Machine-learning estimates, not calculations

| formula | space group | system | method | remark | result |
|---|---|---|---|---|---|
| h-BN | P63/mmc | Y on B's site next to interstitial C | ML-estimated HSE06 | - | pairing energy for (Y$_{\mathrm{B}}$-C$_{\mathrm{i}}$)$^{••}$ from Y$_{\mathrm{B}}^{•}$ + C$_{\mathrm{i}}^{•}$ (isolated defects minus complex) 1.48 eV |
| zinc-blende ZnSe | F-43m, no. 216 | selenium-vacancy-assisted migration of selenium-site sulfur, q = 0 | surrogate r²SCAN | - | migration barrier 2.25 eV |
| monoclinic HfO$_2$ | P2$_1$/c, no. 14 | nitrogen hopping between interstitial positions, q = +1 | ML-estimated HSE06 | - | migration barrier 2.59 eV |
| zinc-blende SiGe | F-43m | interstitial Ge next to interstitial Si, an ordered alloy | ML-predicted HSE06 | - | pairing energy for (Ge$_{\mathrm{i}}$-Si$_{\mathrm{i}}$)$^{×}$ from Ge$_{\mathrm{i}}^{×}$ + Si$_{\mathrm{i}}^{×}$ (isolated defects minus complex) 1.56 eV |
| 4H-SiC | - | N$_{\mathrm{C}}$–Cl$_{\mathrm{C}}$ pair | ML-estimated HSE06 | shallow levels aren't counted | E$_c$ − ε(-1/0) 0.03 eV |
| monoclinic ZrO2 | P21/c | vacancy of O next to a vacancy of Zr | ML-predicted HSE06 | - | pairing energy for (V$_{\mathrm{O}}$-V$_{\mathrm{Zr}}$)$^{•}$ from V$_{\mathrm{O}}^{••}$ + V$_{\mathrm{Zr}}$′ (isolated defects minus complex) 1.83 eV |
| cubic Sc$_2$O$_3$ | - | Na$_{\mathrm{i}}$–Co$_{\mathrm{i}}$ pair | surrogate HSE06 | - | pairing energy for neutral pair from neutral constituents (isolated defects minus complex) 0.81 eV |
| bixbyite In$_2$O$_3$ | Ia-3, no. 206 | Cu$_{\mathrm{i}}$–B$_{\mathrm{In}}$ pair | ML-HSE06 | - | pairing energy for Fermi energy at the conduction band edge (isolated defects minus complex) 0.98 eV |
| hafnon (HfSiO$_4$) | - | Mo$_{\mathrm{Hf}}$–Cd$_{\mathrm{Si}}$ pair | surrogate HSE06 | - | pairing energy for (Cd$_{\mathrm{Si}}$-Mo$_{\mathrm{Hf}}$)′′′ from Cd$_{\mathrm{Si}}$′′ + Mo$_{\mathrm{Hf}}$′ (isolated defects minus complex) -0.39 eV |
| α-Al$_2$O$_3$ | R-3c, no. 167 | N$_{\mathrm{O}}$–Li$_{\mathrm{Al}}$ pair | estimated HSE06 | shallow levels aren't counted | ε(-3/-2) − E$_v$ 4.47 eV |
| Si-I | - | Cu$_{\mathrm{i}}$–P$_{\mathrm{Si}}$ pair | ML-HSE06 | - | pairing energy for Fermi energy at mid-gap (isolated defects minus complex) -0.41 eV |
| zinc-blende GaSb | F-43m, no. 216 | tin hopping between interstitial positions, q = 0 | ML-predicted HSE06 | - | migration barrier 0.84 eV |
| C | Fd-3m | Cl on C's site next to Sb on C's site | ML-HSE06 | - | pairing energy for Fermi energy at mid-gap (isolated defects minus complex) 0.28 eV |
| β-Ga$_2$O$_3$ | C2/m, no. 12 | Zr$_{\mathrm{Ga}}$–F$_{\mathrm{O}}$ pair | ML-predicted HSE06 | - | pairing energy for (F$_{\mathrm{O}}$-Zr$_{\mathrm{Ga}}$)$^{••}$ from F$_{\mathrm{O}}^{•}$ + Zr$_{\mathrm{Ga}}^{•}$ (isolated defects minus complex) -0.62 eV |
| rhombohedral LaAlO$_3$ | R-3c, no. 167 | vanadium interstitial defect neighboring a titanium-for-lanthanum substitution | estimated HSE06 | shallow levels aren't counted | ε(+2/+3) − E$_v$ 2.59 eV |
| zinc-blende GaAs | F-43m, no. 216 | Si$_{\mathrm{Ga}}$–Fe$_{\mathrm{Ga}}$ pair | surrogate HSE06 | - | pairing energy for Fermi energy at the conduction band edge (isolated defects minus complex) 0.34 eV |
| quartz-type GeO$_2$ | - | Cl$_{\mathrm{i}}$–In$_{\mathrm{Ge}}$ pair | estimated HSE06 | - | pairing energy for (In$_{\mathrm{Ge}}$-Cl$_{\mathrm{i}}$)′ from In$_{\mathrm{Ge}}$′ + Cl$_{\mathrm{i}}^{×}$ (isolated defects minus complex) 0.59 eV |
| wurtzite AlN | - | Si$_{\mathrm{N}}$–P$_{\mathrm{Al}}$ pair | ML-predicted HSE06 | shallow levels aren't counted | E$_c$ − ε(-3/-1) 0.12 eV |
| 2H-MoS2 | P63/mmc | Se on S's site next to interstitial vanadium (V, which isn't a vacancy) | estimated HSE06 | - | pairing energy for (Se$_{\mathrm{S}}$-vanadium$_{\mathrm{i}}$)$^{•}$ from Se$_{\mathrm{S}}^{×}$ + vanadium$_{\mathrm{i}}^{•}$ (isolated defects minus complex) 0.02 eV |
| HfZrO$_4$ | Pc, no. 7 | Si$_{\mathrm{Hf}}$–B$_{\mathrm{Zr}}$ pair, ordered arrangement of the alloy atoms | surrogate HSE06 | shallow levels aren't counted | ε(-4/-3) − E$_v$ 5.53 eV |
| zinc-blende InP | F-43m | F on P's site next to a vacancy of P | ML-predicted HSE06 | shallow levels aren't counted | ε(0/+1) − E$_v$ 1.11 eV |
| diamond-cubic Ge | - | Fe$_{\mathrm{i}}$–As$_{\mathrm{Ge}}$ pair | ML-HSE06 | - | pairing energy for Fermi energy at the valence band edge (isolated defects minus complex) -0.28 eV |
| InGaZnO4 | P2/m | Y on In's site next to interstitial K, an ordered alloy | surrogate HSE06 | - | pairing energy for neutral pair from neutral constituents (isolated defects minus complex) 0.09 eV |
| hexagonal GaN | - | V$_{\mathrm{Ga}}$–S$_{\mathrm{N}}$ pair | ML-estimated HSE06 | shallow levels aren't counted | ε(-2/-1) − E$_v$ 1.89 eV |
| zircon-type ZrSiO$_4$ | - | Cr$_{\mathrm{i}}$–V$_{\mathrm{O}}$ pair | ML-HSE06 | - | pairing energy for (V$_{\mathrm{O}}$-Cr$_{\mathrm{i}}$)$^{•••••}$ from V$_{\mathrm{O}}^{••}$ + Cr$_{\mathrm{i}}^{•••}$ (isolated defects minus complex) -1.48 eV |
| alpha-quartz SiO$_2$ | - | Te$_{\mathrm{O}}$–As$_{\mathrm{Si}}$ pair | ML-predicted HSE06 | - | pairing energy for (As$_{\mathrm{Si}}$-Te$_{\mathrm{O}}$)$^{•••}$ from As$_{\mathrm{Si}}^{•}$ + Te$_{\mathrm{O}}^{••}$ (isolated defects minus complex) -0.79 eV |
| sinoite (Si$_2$N$_2$O) | - | Sc$_{\mathrm{Si}}$–Mo$_{\mathrm{Si}}$ pair | ML-HSE06 | - | pairing energy for Fermi energy at mid-gap (isolated defects minus complex) 0.22 eV |
| CaF2 | Fm-3m | Al on Ca's site next to F on Ca's site | surrogate HSE06 | - | pairing energy for (Al$_{\mathrm{Ca}}$-F$_{\mathrm{Ca}}$)$^{×}$ from Al$_{\mathrm{Ca}}^{•}$ + F$_{\mathrm{Ca}}$′ (isolated defects minus complex) 0.97 eV |
| 2H-WSe$_2$ | - | Cu$_{\mathrm{i}}$–P$_{\mathrm{Se}}$ pair | estimated HSE06 | - | pairing energy for neutral pair from neutral constituents (isolated defects minus complex) 1.89 eV |
| rutile (TiO$_2$) | - | N$_{\mathrm{i}}$–Cr$_{\mathrm{i}}$ pair | ML-HSE06 | - | pairing energy for (Cr$_{\mathrm{i}}$-N$_{\mathrm{i}}$)$^{×}$ from Cr$_{\mathrm{i}}^{•}$ + N$_{\mathrm{i}}$′ (isolated defects minus complex) 0.59 eV |
| fluorite-type NiSi$_2$ | Fm-3m, no. 225 | nickel-vacancy-assisted migration of nickel-site oxygen | ML-predicted r²SCAN | - | migration barrier 2.89 eV |
| fcc Pt | Fm-3m, no. 225 | platinum-vacancy-assisted migration of platinum-site niobium | surrogate r²SCAN | - | migration barrier 1.4 eV |